These calculated values have been blurred a little, so none is exact

Interstitial H with H at an interstitial site as its nearest neighbour in rutile GeO2 was studied in approximate HSE06, where its complex binding energy, H_i(+1) + H_i(+1) → H_i–H_i(+2) equals 0.44 eV.
Within approximate HSE06, a Li atom occupying a Zn site beside Li at a Zn site in wurtzite ZnO (space group P63mc) is found to have a 0/-1 level relative to the VBM of 0.3 eV.
Within approximate HSE06, a nearest-neighbor pair of a H atom at an interstitial site and a V_Ga vacancy in InGaZnO4 (space group P2/m) (an ordered alloy) (remark: the host may rearrange around v_Ga–H_i(+1)) is found to have a thermodynamic +1/-2 level above the valence band of 1.31 eV.
Within approximate HSE06, the O_i-O_i complex in HfZrO4 (space group Pc) (an ordered alloy) (remark: the host may rearrange around O_i–O_i(+4); O_i–O_i(+4) may not be converged) is found to have a transition level above valence band (+4/+2) of 0.97 eV.
Ga_int [+3] in Sc2O3 (space group Ia-3) (bixbyite) was studied in approximate HSE06, where its migration barrier (in all three dimensions) equals 1.01 eV.
The nearest-neighbour pair of the Y_Zr substitutional defect and Y on the Zr sublattice in baddeleyite (ZrO2) was studied in approximate HSE06, where its position of the 0/-2 level above the VBM equals 1.06 eV.
A complex of substitutional Y on the Ca sublattice and Y in place of one Ca atom in fluorite CaF2 was studied in approximate HSE06 (remark: the host may rearrange around Y_Ca–Y_Ca(-2); the host may rearrange around Y_Ca(-1)), where its stabilization energy of the pair in Y_Ca(-1) + Y_Ca(-1) → Y_Ca–Y_Ca(-2) equals 0.5 eV.
Substitutional N on the B site in the first coordination shell of the H_i defect in bulk hexagonal BN was studied in approximate HSE06 (remark: the host may rearrange around N_B–H_i(-1)), where its binding energy for N_B(0) + H_i(-1) → N_B–H_i(-1) equals 1.13 eV.
Within approximate HSE06, the B_Si-Mg_Si pair in 4H-SiC (remark: B_Si–Mg_Si can rearrange into a lower defect) is found to have a position of the -2/-3 level above the VBM of 2.17 eV.
A complex of Cl occupying one Se site and the V_Se defect at nearest-neighbour separation in zinc-blende ZnSe was studied in approximate HSE06, where its binding energy (positive if they attract) (Cl_Se(+1) + v_Se(+2) → Cl_Se–v_Se(+3)) equals -0.97 eV.
A complex of one Si atom in place of a host Ga atom and Ge at a site normally held by Ga at nearest-neighbour separation in β-Ga2O3 was studied in approximate HSE06, where its binding energy, neutral complex from neutral partners equals -0.12 eV.
Within approximate HSE06, substitutional N on the O sublattice next to a vacancy on the O site in hafnon, HfSiO4 is found to have a binding energy (positive if they attract) (N_O(-1) + v_O(+2) → N_O–v_O(+1)) of 1.19 eV.
Within approximate HSE06, the nearest-neighbour pair of a vacancy left by a missing In atom and one Sn atom in place of a host In atom in cubic In2O3 (remark: the host may rearrange around Sn_In–v_In(+2); the host may rearrange around v_In(+1)) is found to have an energy released by the reaction Sn_In(+1) + v_In(+1) → Sn_In–v_In(+2) of -0.02 eV.
The As_N-Ga_i complex in hexagonal GaN was studied in approximate HSE06, where its (+3/+1) level measured from the valence band maximum equals 1.85 eV.
The Ag_Si-H_i complex in diamond cubic Si (space group Fd-3m) was studied in approximate HSE06, where its transition level above valence band (0/-1) equals 1.36 eV.
The Bi_Ge substitutional defect adjacent to the V_Ge defect in germanium was studied in approximate HSE06, where its charge transition level (0/-1) below the conduction band minimum equals 0.69 eV.
Al migration by the interstitial mechanism in ZnTe (space group F-43m) (zinc-blende, charge +3) was studied in approximate r2SCAN (remark: In r2SCAN a form with the displaced host atom further from the guest, or the host further rearranged, lies up to 0.5 eV below the lowest compact form), where its activation energy for migration (in all three dimensions) equals 0.95 eV.
Within approximate HSE06, Cl atom at an interstitial site with charge +1 in garnet Y3Al5O12 is found to have a migration barrier (in all three dimensions) of 0.71 eV.
Sr on Hf's site next to Ti on Hf's site in polar orthorhombic HfO2 was studied in approximate HSE06 (remark: the host may rearrange around Sr_Hf–Ti_Hf(+2); the host may rearrange around Sr_Hf–Ti_Hf(+1)), where its +2/+1 thermodynamic level (from VBM) equals 0.97 eV.
A vacancy on the N site beside a Mg atom occupying an Al site in wurtzite AlN was studied in approximate HSE06, where its energy lowering upon pairing, Mg_Al(-1) + v_N(+2) → Mg_Al–v_N(+1) equals 1.81 eV.
Within approximate r2SCAN, vacancy-mediated Pt_Al (V_Al partner) in fcc Al is found to have a migration energy (in all three dimensions) of 0.66 eV.
Within approximate HSE06, a Ga atom occupying a Ti site in rutile TiO2 (remark: sensitive to the host's soft mode) is found to have an energy of the +1/0 transition above the valence band top of 0.57 eV.
Hf at an Al site next to a missing O atom in alpha-Al2O3 (space group R-3c) was studied in approximate HSE06, where its pair binding energy at total charge +2 equals -0.15 eV.
Interstitial Na immediately neighbouring Zr substituting for Si in α-quartz SiO2 was studied in approximate HSE06 (remark: the host may rearrange around Zr_Si–Na_i(-1); the host may rearrange around Na_i(-1)), where its binding energy of the pair in charge state -1 equals 1.75 eV.
The interstitial O atom in fcc Ni was studied in approximate r2SCAN, where its migration energy (in all three dimensions) equals 0.69 eV.
Be on interstitial sites with charge +2 in SnO (space group P4/nmm) (tetragonal) was studied in approximate HSE06, where its kinetic barrier to long-range diffusion (within the (0 0 1) plane) equals 1.28 eV.
Within approximate HSE06, a nearest-neighbor pair of a hydrogen atom at an interstitial site and a hydrogen interstitial in bixbyite Y2O3 is found to have a binding energy at E_F = the conduction band's bottom of -0.55 eV.
The Te_As-H_i complex in cubic AlAs was studied in approximate HSE06 (remark: Te_As–H_i(+2) is lower with its parts further apart), where its energy released by the reaction Te_As(+1) + H_i(+1) → Te_As–H_i(+2) equals -0.65 eV.
Within approximate r2SCAN, Cu migration by the interstitial mechanism in LiTaO3 (space group R3c) (rhombohedral, charge +2, unpaired electrons: 1) is found to have a kinetic barrier to long-range diffusion (within the (0 0 1) plane) of 0.98 eV.
Within approximate r2SCAN, mobile interstitial S carrying total charge 0 in GaAs (space group F-43m) (zinc-blende) is found to have a hopping barrier for long-range diffusion (in all three dimensions) of 1.35 eV.
Within approximate r2SCAN, vacancy-mediated Ga_Ti (V_Ti partner) in rock-salt TiN (remark: The lowest form has the vacancy as far from the guest as the definition allows, so they may repel, and be kept together only by the definition) is found to have a rate-limiting migration barrier (in all three dimensions) of 4.36 eV.
Hf_int [+4] in SrTiO3 (space group I4/mcm) (tetragonal) was studied in approximate r2SCAN, where its activation energy for migration (in all three dimensions) equals 3.03 eV.